Surrogate-model predictions

With ML-estimated HSE06, we obtain for a complex of an Au atom occupying a Si site and W replacing a Si atom in c-Si a binding energy of the -1 complex of 1.71 eV. Calculations on the first-neighbour pair formed by Sb substituting for B and an extra Li atom between lattice sites in BN (F-43m) with estimated HSE06 yield a neutral complex dissociation energy of 2.24 eV.